Surrogate-model predictions

ML-r2SCAN+rVV10 gives a tetragonal TaTe₄(100)/rutile CoF₂(100) junction (remark: this method failed a lab check: work of separation) a W_sep of 0.28 J m-2.